# Machine-learning estimates for real and hypothetical materials

With ML-r2SCAN, we obtain for GdGaGe2O7 (P21/c) a bulk modulus B of 138 GPa.
Calculations on KPdIrSb2 (P21/c) with ML-r2SCAN+rVV10 yield a bulk modulus B of 58 GPa.
Calculations on Cs6Li3Al9Te12As8 (P-4m2) with ML-r2SCAN+rVV10 yield a bulk modulus B of 30.7 GPa.
Calculations on Ca2Rh3AlSi4 (P-4m2) with ML-r2SCAN yield a bulk modulus B of 125 GPa.
With ML-r2SCAN+U, we obtain for Bi2NiF8 (C2/m) a bulk modulus B of 68 GPa.
With ML-r2SCAN+rVV10, we obtain for BaSr2Ca3O12 (C2) a bulk modulus B of 88 GPa.
Calculations on Y6ScBe2Ga3Co6 (Immm) with ML-r2SCAN yield a bulk modulus B of 84 GPa.
With ML-r2SCAN+rVV10, we obtain for Pb3Se2O (P63/mmc) a bulk modulus B of 53 GPa.
With ML-r2SCAN+rVV10, we obtain for SrIrIn4 (Pmma) a bulk modulus B of 67 GPa.
With ML-r2SCAN, we obtain for filled skutterudite YFe4P12 a bulk modulus B of 169 GPa.
With ML-r2SCAN, we obtain for MgMnSnS4 (Imma) a bulk modulus B of 68 GPa.
With ML-r2SCAN+rVV10, we obtain for Cd3Fe2Al4Te12 (I-42m) a bulk modulus B of 31.4 GPa.